ML estimates.

With ML-HSE06 + spin-orbit coupling, we obtain for Si0.375Ge0.625/Si on GaAs(110) (remark: this method failed a lab check) a hole barrier from the first layer into the second layer of 0.35 eV.